Estimates, from a fitted model

For each compound: ML-estimated thermal conductivity [W/(cm K)]; ML-estimated atomic volume [Å³]
ZnSnSbAs is 0.0263 27.8
ZrSnPt is 0.096 21.1
Ag4.9Na0.1FeO4 is 0.0151 14.44
CdO3 is 0.0241 12.77
MoNiPbO6 is 0.0295 11.81
Sc0.43Yb1.57Si2O7 is 0.0388 12.28
La2Ti2S7 is 0.0069 21.3
Li4LaSb3 (P4/nmm) is 0.0197 22.3